According to ML-r2SCAN+rVV10, GaBe<sub>2</sub>LiSe<sub>4</sub> (Pmn2<sub>1</sub>, orthorhombic) has a mean lattice thermal conductivity with one isotope of each element at 300 K by the Boltzmann equation in r2SCAN of 16.9 W/(m K).
At the ML-DFT-r2SCAN level, GaIrRhHf (P4mm, tetragonal) shows a resistivity at 300 K of 22.6 μΩ cm.
According to ML-r2SCAN+rVV10, Mo(110)/ReB<sub>2</sub>(10−10) (remark: this method failed a lab check) has a work of separation of 5.57 J/m².
At the ML-DFT-r2SCAN level, Y<sub>7</sub>Sb<sub>3</sub> (R3, rhombohedral) shows an estimated band gap of 0.00 eV.
At the ML-DFT-HSE06 level, HfOSe (P2<sub>1</sub>3, cubic) shows an electronic permittivity of 7.03.
At the ML-DFT-r2SCAN level, a neutral nickel vacancy in Zr<sub>3</sub>NiS<sub>6</sub> (P-31c, trigonal) (Ni-rich conditions) shows a formation energy of 0.18 eV.
At the ML-RPBE level, a (01-12) slab of W<sub>2</sub>Nb<sub>3</sub> (R-3m, rhombohedral) shows an adsorption energy of H by RPBE of -0.81 eV.
According to ML-DFT-PBEsol, Fe<sub>12</sub>Ga<sub>6</sub>Al<sub>4</sub>Ca<sub>7</sub>C<sub>3</sub> (P6/mmm, hexagonal) has a shear modulus of 53 GPa.